Output of a DFT surrogate for possibly hypothetical materials (not calculations)

With ML-r²SCAN, we obtain for tetragonal Mg8Sc5Zn2RuPt5 (#123) a stiffness coefficient c44 of 57.9 GPa.

Calculations on La4SnAs3 (Cm) with ML-r²SCAN yield a stiffness coefficient c44 of 40.3 GPa.

With ML-r²SCAN, we obtain for Au7Pd (Fm-3m) a stiffness coefficient c44 of 35.9 GPa.

Calculations on Fe5Ir7 (Cmmm) with ML-r²SCAN yield a stiffness coefficient c44 of 174.5 GPa.

With ML-r²SCAN, we obtain for TlV2SbO6 (R3) a stiffness coefficient c44 of 20.4 GPa.

With ML-r2SCAN+rVV10, we obtain for tetragonal YCu2As2O4Se2 (#139) a stiffness coefficient c44 of 25.9 GPa.

With ML-r2SCAN+U, we obtain for V6OF11 (P1) a stiffness coefficient c44 of 39.4 GPa.

Calculations on orthorhombic MgIn4Sn3 (#71) with ML-r²SCAN yield a stiffness coefficient c44 of 5.5 GPa.

Calculations on monoclinic Mn5Ga6Ge6Au (#8) with ML-r²SCAN yield a stiffness coefficient c44 of 44.9 GPa.

Calculations on rhombohedral Mg9Ga3BiPt6 (#160) with ML-r²SCAN yield a stiffness coefficient c44 of 30.5 GPa.

With ML-r²SCAN, we obtain for hexagonal TbCuAl (#194) a stiffness coefficient c44 of 40.9 GPa.

Calculations on tetragonal K2HgSnS4 (#121) with ML-r2SCAN+rVV10 yield a stiffness coefficient c44 of 15.1 GPa.

Calculations on LaGa2O4Te (P4/mmm) with ML-r²SCAN yield a stiffness coefficient c44 of 27.4 GPa.

With ML-r2SCAN+rVV10, we obtain for orthorhombic Y8Ge3Bi3SbTe5 (#38) a stiffness coefficient c44 of 31.8 GPa.

With ML-r²SCAN, we obtain for tetragonal La16Zn3Cu3P3 (#123) a stiffness coefficient c44 of 19.1 GPa.

Calculations on Sr6Li6Cd3Ge3Se5S12 (Pmn21) with ML-r²SCAN yield a stiffness coefficient c44 of 23.0 GPa.

With ML-r²SCAN, we obtain for rhombohedral NiZr3Te6 (#148) a stiffness coefficient c44 of 30.7 GPa.

Calculations on Zr2Ni2Pd4B (I4/mmm) with ML-r²SCAN yield a stiffness coefficient c44 of 48.2 GPa.

Calculations on Sr2PtCuGa4 (Amm2) with ML-r²SCAN yield a stiffness coefficient c44 of 22.9 GPa.

With ML-r²SCAN, we obtain for tetragonal Gd2Si2Se7 (#92) a stiffness coefficient c44 of 21.4 GPa.

Calculations on Ag2AsCd2 (C2/m) with ML-r²SCAN yield a stiffness coefficient c44 of 21.3 GPa.

With ML-r²SCAN, we obtain for orthorhombic WTcGe (#62) a stiffness coefficient c44 of 82.4 GPa.

With ML-r²SCAN, we obtain for rhombohedral Hf4Ni3Zr (#148) a stiffness coefficient c44 of 36.6 GPa.

With ML-r²SCAN, we obtain for C6H9ClN4O5 (P-1) a stiffness coefficient c44 of 8.1 GPa.